Machine-learning estimates, not calculations

Crystal  Method  Remark  Ideal work of separation [J/m²]
Pm-3m PdCu3(111) on R-3m Ba3Nb2O8(0001)  ML-estimated r2SCAN+rVV10  this method failed a lab check: work of separation  0.5
rhombohedral IrF3(10-14)/cubic Lu2O3(110)  ML-estimated r2SCAN+rVV10  -  2.8
cubic ScSb(100)/cubic LaSn3(100)  ML-estimated r2SCAN+rVV10  -  1.1
TaN(001) (rock salt type) covered by RuAl(110)  ML-estimated r2SCAN+rVV10  this method has passed no lab check, and failed one on pairs that react  3.6
antifluorite Rh2P(111)/hexagonal Tm(10-10)  ML-estimated r2SCAN+rVV10  -  3.9
orthorhombic ScGe2(021)/fcc Pt(100)  ML-estimated r2SCAN+rVV10  -  4.1
tetragonal AgAlS2(110)/orthorhombic Sc2Se3(001)  ML-estimated r2SCAN+rVV10  -  0.5
cubic CaS(100)/tetragonal InGaSb2(001) [zincblende (100)]  ML-estimated r2SCAN+rVV10  -  0.5
Fd-3m YIr2(100) on Pbca PdSe2(001)  ML-estimated r2SCAN+rVV10  this method failed a lab check: work of separation  2.7
tetragonal AlGaAs2(100) [zincblende (110)]/cubic Si(110)  ML-estimated r2SCAN+rVV10  -  2.6
spinel ZnCr2O4(110)/cubic ZnSe(110)  ML-estimated r2SCAN+rVV10  -  1.1
rhombohedral LiPb(01-12)/ε-ZnO2H2(001)  ML-estimated r2SCAN+rVV10  this method failed a lab check: work of separation  1.1
orthorhombic NiSi(011)/rhombohedral YOF(0001)  ML-estimated r2SCAN+rVV10  this method failed a lab check: work of separation  0.6
cubic ZrN(100)/rock-salt NdS(100)  ML-estimated r2SCAN+rVV10  -  1.1
hexagonal Zn(0001)/orthorhombic MoO3(100)  ML-estimated r2SCAN+rVV10  this method failed a lab check: work of separation  0.7
P63mc PbI2(0001) on R-3m KBiS2(10-14)  ML-estimated r2SCAN+rVV10  -  0.2